Machine-learning estimates, not calculations

{"formula": "I41/amd WB(001) on P4/nmm Bi2OS2(001)", "xc": "ML-estimated r²SCAN+rVV10", "remark": "this method failed a lab check: work of separation", "work of separation (WoS) [J m⁻²]": 1}
{"formula": "tantalum nitride (10-11) [P-62m] on a hexagonal nickel nitride (11-21) substrate", "xc": "ML-estimated r²SCAN+rVV10", "work of separation (WoS) [J m⁻²]": 3.5}
{"formula": "hexagonal titanium(0001) on an orthorhombic tungsten ditelluride (001) substrate", "xc": "ML-estimated r²SCAN+rVV10", "work of separation (WoS) [J m⁻²]": 1.9}
{"formula": "orthorhombic Cu3Sn(100) on a cubic ScNi2(111) substrate", "xc": "ML-estimated r²SCAN+rVV10", "work of separation (WoS) [J m⁻²]": 3.5}
{"formula": "hexagonal hafnium(10-10) on an orthorhombic Cr3C(001) substrate", "xc": "ML-estimated r²SCAN+rVV10", "work of separation (WoS) [J m⁻²]": 5.5}
{"formula": "CuAu(101) on Y2Si2O7(111) (thortveitite structure)", "xc": "ML-estimated r²SCAN+rVV10", "remark": "this method failed a lab check: a work of adhesion's change between two substrates", "interfacial cleavage energy [J m⁻²]": 0.7}
{"formula": "cubic hafnium dodecaboride (110) on a rhombohedral germanium telluride (11-20) substrate", "xc": "ML-estimated r²SCAN+rVV10", "remark": "this method failed a lab check: work of separation", "work of separation (WoS) [J m⁻²]": 1.7}
{"formula": "P42/mnm MgF2(110) on Fm-3m BaO(100)", "xc": "ML-estimated r²SCAN+rVV10", "work of separation (WoS) [J m⁻²]": 0.4}
{"formula": "hexagonal CoSn(0001) on a trigonal lanthanum oxide (0001) substrate", "xc": "ML-estimated r²SCAN+rVV10", "remark": "this method failed a lab check: work of separation", "work of separation (WoS) [J m⁻²]": 1}
{"formula": "trigonal BaMg2P2(10-11) on a rhombohedral cadmium cyanamide (01-12) substrate", "xc": "ML-estimated r²SCAN+rVV10", "work of separation (WoS) [J m⁻²]": 0.7}
{"formula": "monoclinic Pt6Si5(001) on a rhombohedral CaSnF6(01-12) substrate", "xc": "ML-estimated r²SCAN+rVV10", "remark": "this method failed a lab check: work of separation", "work of separation (WoS) [J m⁻²]": 0.6}
{"formula": "cubic scandium dodecaboride (111) on a cubic YNi2(111) substrate", "xc": "ML-estimated r²SCAN+rVV10", "work of separation (WoS) [J m⁻²]": 5.2}
{"formula": "film of gold(001) on ceria(110)", "xc": "ML-estimated r²SCAN+rVV10", "remark": "this method failed a lab check: a work of adhesion's change between two substrates", "interfacial cleavage energy [J m⁻²]": 0.9}
{"formula": "monoclinic Co2Al9(001) on an orthorhombic LaAsTe(101) substrate", "xc": "ML-estimated r²SCAN+rVV10", "remark": "this method failed a lab check: work of separation", "work of separation (WoS) [J m⁻²]": 1}
{"formula": "Pnma SrCaGe(001) on P2/c YTaO4(001)", "xc": "ML-estimated r²SCAN+rVV10", "work of separation (WoS) [J m⁻²]": 1}
{"formula": "hexagonal tungsten carbide (10-10) on a rhombohedral PtCoO2(0001) substrate", "xc": "ML-estimated r²SCAN+rVV10", "work of separation (WoS) [J m⁻²]": 5.8}
{"formula": "hexagonal hafnium diboride (0001) on a monoclinic cobalt monogermanide (001) substrate", "xc": "ML-estimated r²SCAN+rVV10", "work of separation (WoS) [J m⁻²]": 4.6}
{"formula": "hexagonal palladium silicide (10-10) on a monoclinic yttrium oxyorthogermanate (10-1) substrate", "xc": "ML-estimated r²SCAN+rVV10", "remark": "this method failed a lab check: work of separation", "work of separation (WoS) [J m⁻²]": 1.1}
{"formula": "cubic lead(111) on a cubic VTc(111) substrate", "xc": "ML-estimated r²SCAN+rVV10", "work of separation (WoS) [J m⁻²]": 2.7}
{"formula": "hexagonal Nb5N6(10-10) on a monoclinic Pd7Se2(10-1) substrate", "xc": "ML-estimated r²SCAN+rVV10", "work of separation (WoS) [J m⁻²]": 3.1}
{"formula": "rhombohedral Ti5Al2C3(0001) on a cubic carbon(111) substrate", "xc": "ML-estimated r²SCAN+rVV10", "remark": "this method failed a lab check: work of separation", "work of separation (WoS) [J m⁻²]": 7}
{"formula": "cubic triiron silicide (110) on a cubic niobium(110) substrate", "xc": "ML-estimated r²SCAN+rVV10", "work of separation (WoS) [J m⁻²]": 4.5}
{"formula": "cubic niobium nitride (100) on a tetragonal Hf3Ge(100) substrate", "xc": "ML-estimated r²SCAN+rVV10", "work of separation (WoS) [J m⁻²]": 3}
{"formula": "Pm-3m FeNi3(100) on Fm-3m TaC(100)", "xc": "ML-estimated r²SCAN+rVV10", "work of separation (WoS) [J m⁻²]": 3.3}